Machine-learning estimates, not calculations

Calculations on the Os (0001)–N-terminated Ta2N (11−21) interface with estimated r2SCAN+rVV10 (remark: this method has passed no lab check, and failed one on pairs that react) yield a work of interfacial separation per unit area of 3.6 J/m². With estimated r2SCAN+rVV10, we obtain for the Sb (0001)–Cu2O (111) interface (remark: this method failed a lab check: a work of adhesion's change between two substrates) a work of interfacial separation per unit area of 0.89 J/m². With estimated r2SCAN+rVV10, we obtain for the Ca (111)–MgTiO3 (0001) interface (remark: this method failed a lab check: a work of adhesion's change between two substrates) a work of interfacial separation per unit area of 1.83 J/m². With estimated r2SCAN+rVV10, we obtain for Ca3PN (100)/PbTe (100) an interface separation energy of 1.08 J/m². With estimated r2SCAN+rVV10, we obtain for P4/mbm V3B2(100) on Cmcm YSi(111) an interface separation energy of 3.21 J/m². With estimated r2SCAN+rVV10, we obtain for P6/mmm CoSn(10-10) on I-4 ZnGa2S4(100) (remark: this method failed a lab check: work of separation) an interface separation energy of 1.11 J/m². With estimated r2SCAN+rVV10, we obtain for Hf3Si2 (100)/TaON (100) (remark: this method failed a lab check: work of separation) an interface separation energy of 2.61 J/m². Calculations on P4/nmm PaAs2(001) on I4/mmm Ca4As2O(001) with estimated r2SCAN+rVV10 (remark: this method failed a lab check: work of separation) yield an interface separation energy of 0.64 J/m². Calculations on Ti (10-11)/hexagonal BN (0001) with estimated r2SCAN+rVV10 (remark: this method failed a lab check: work of separation) yield an interface separation energy of 1.02 J/m². Calculations on Pm-3n V3Si(100) on P63/mmc AlTi4N3(0001) with estimated r2SCAN+rVV10 yield an interface separation energy of 4.57 J/m². With estimated r2SCAN+rVV10, we obtain for PdHg (101)/Ni3S2 (10-11) an interface separation energy of 1.4 J/m². Calculations on Pm-3m HoHg(111) on R-3m YOF(0001) with estimated r2SCAN+rVV10 (remark: this method failed a lab check: work of separation) yield an interface separation energy of 0.87 J/m². With estimated r2SCAN+rVV10, we obtain for YbSi2 (10-11)/Ca3Ti2O7 (110) (remark: this method failed a lab check: work of separation) an interface separation energy of 1.06 J/m². With estimated r2SCAN+rVV10, we obtain for TiB2 (10-11)/RbSmSe2 (0001) (remark: this method failed a lab check: work of separation) an interface separation energy of 0.41 J/m². With estimated r2SCAN+rVV10, we obtain for Ir(001) on Sr-ended SrMoO3(001) (cubic perovskite structure) (remark: this method has passed no lab check, and failed one on pairs that react) a work of interfacial separation per unit area of 1.83 J/m². With estimated r2SCAN+rVV10, we obtain for YPt2 (100)/ZrSi2 (001) an interface separation energy of 3.05 J/m². Calculations on CoGe (110)/Pd (110) with estimated r2SCAN+rVV10 yield an interface separation energy of 3.89 J/m². Calculations on P-3m1 PdTe2(0001) on Pnma Sr3SiO(100) with estimated r2SCAN+rVV10 (remark: this method failed a lab check: work of separation) yield an interface separation energy of 1.39 J/m². Calculations on Bi (0001)/Pd4Se (100) with estimated r2SCAN+rVV10 yield an interface separation energy of 1.92 J/m². Calculations on V6Si5 (010)/RbAlF4 (001) with estimated r2SCAN+rVV10 (remark: this method failed a lab check: work of separation) yield an interface separation energy of 0.16 J/m². Calculations on RbHoO2 (0001)/Bi2O2Se (101) with estimated r2SCAN+rVV10 yield an interface separation energy of 0.41 J/m². With estimated r2SCAN+rVV10, we obtain for Fm-3m Co(111) on I4/mmm Mn2Au(103) an interface separation energy of 3.72 J/m². With estimated r2SCAN+rVV10, we obtain for Nb4O5 (201)/BaAu2P4 (011) (remark: this method failed a lab check: work of separation) an interface separation energy of 1.89 J/m². With estimated r2SCAN+rVV10, we obtain for AlTi4N3 (0001)/CaMg2As2 (0001) (remark: this method failed a lab check: work of separation) an interface separation energy of 1.92 J/m². With estimated r2SCAN+rVV10, we obtain for FePt (001)/Cs2TeCl6 (100) (remark: this method failed a lab check: work of separation) an interface separation energy of 0.4 J/m². Calculations on MoSi2 (110)/LaRh2 (111) with estimated r2SCAN+rVV10 yield an interface separation energy of 3.12 J/m². Calculations on CoB (001)/LiC (101) with estimated r2SCAN+rVV10 (remark: this method failed a lab check: work of separation) yield an interface separation energy of 1.28 J/m². Calculations on Os (0001)/TlBiTe2 (0001) with estimated r2SCAN+rVV10 (remark: this method failed a lab check: work of separation) yield an interface separation energy of 0.97 J/m². Calculations on CoPt (101)/Ta2N (11-2-1) with estimated r2SCAN+rVV10 yield an interface separation energy of 4.25 J/m². Calculations on 4H SiC (0001)B/GaSb (110) with estimated r2SCAN+rVV10 yield an interface separation energy of 1.67 J/m². With estimated r2SCAN+rVV10, we obtain for TaO2 (110)/ZnAs (001) (remark: this method failed a lab check: work of separation) an interface separation energy of 0.78 J/m². With estimated r2SCAN+rVV10, we obtain for Ni3Sn4 (100)/CsS (011) (remark: this method failed a lab check: work of separation) an interface separation energy of 1.03 J/m².